ML-DFT-r2SCAN predicts that the V$_{\mathrm{Pd}}$[0] defect in CdPd$_8$ in I4/mmm (μ_Pd at the Pd-rich limit) has a formation energy of 0.9 eV. ML-DFT-r2SCAN predicts that the V$_{\mathrm{O}}$[0] defect in Rh$_2$BaO$_4$ in Pnma (μ_O at the O-rich limit) has a formation energy of 3.2 eV. ML-DFT-r2SCAN predicts that the V$_{\mathrm{Fe}}$[0] defect in FePt$_3$ in I4/mcm (μ_Fe at the Fe-rich limit) has a formation energy of 1.7 eV. ML-DFT-r2SCAN predicts that the V$_{\mathrm{F}}$[0] defect in RuMgF$_6$ in R$\bar{3}$ (μ_F at the F-rich limit) has a formation energy of 4.2 eV. ML-DFT-r2SCAN predicts that a neutral Zr vacancy in Sr2ZrSnO6 in P4/ncc (Zr-rich) has a formation energy of 16.5 eV. ML-r²SCAN+rVV10 gives a neutral Sb vacancy in FrSbO in C2/m (Sb-rich) a formation energy of 1.5 eV. ML-r²SCAN+rVV10 predicts that the V$_{\mathrm{S}}$[0] defect in ZrSc$_2$RaS$_6$ in C2/m (μ_S at the S-rich limit) has a formation energy of 4.3 eV. ML-DFT-r2SCAN predicts that the V$_{\mathrm{Ir}}$[0] defect in Ir$_4$C in Pm$\bar{3}$m (μ_Ir at the Ir-rich limit) has a formation energy of 0.6 eV.